# Predictions of a model fitted to DFT for real and hypothetical materials

amorphous SiO2/HfO2 with an oxide layer of 50% Rb and 50% Ta
functional: ML-DFT (r2SCAN)
remark: a learned potential made the glass; this method failed a lab check; the HfO2 is largely crystalline
threshold shift: -1.18 V